Estimated by a model fitted to DFT

Calculations on molybdenum disilicide (110) on top of ZrRu(100) with estimated r²SCAN+rVV10 yield a work of interfacial separation of 4.64 J/m².